Estimated by a model fitted to DFT

When ZnSe2(110) deposited on Ca2PI(10-14) is calculated with ML-estimated r²SCAN+rVV10, the work per unit area to separate the interface into two free surfaces is 1.01 J/m2.
We ran ML-estimated r²SCAN+rVV10 on Hf(0001)/V-terminated VB2(0001) (remark: this method has passed no lab check, and failed one on pairs that react) and found that its reversible work per unit area to separate the interface into two free surfaces is 4.72 J/m2.
When Mo3Ga(110) deposited on ZrS(001) is calculated with ML-estimated r²SCAN+rVV10, the work per unit area to separate the interface into two free surfaces is 2.15 J/m2.
We ran ML-estimated r²SCAN+rVV10 on P63/mmc Mg(10-10) on P4/mmm TaRu(101) and found that its work per unit area to separate the interface into two free surfaces is 2.81 J/m2.
When YH2(111) deposited on BaMoO3(111) is calculated with ML-estimated r²SCAN+rVV10, the work per unit area to separate the interface into two free surfaces is 1.62 J/m2.
When TaB2(10-11) deposited on CuAlSe2(101) is calculated with ML-estimated r²SCAN+rVV10 (remark: this method failed a lab check: work of separation), the work per unit area to separate the interface into two free surfaces is 1.04 J/m2.
We ran ML-estimated r²SCAN+rVV10 on Pm-3m YZn(110) on P4/mcc TaTe4(100) and found that its work per unit area to separate the interface into two free surfaces is 1.66 J/m2.
When VIr3(111) deposited on Ba3P2O8(0001) is calculated with ML-estimated r²SCAN+rVV10 (remark: this method failed a lab check: work of separation), the work per unit area to separate the interface into two free surfaces is 0.7 J/m2.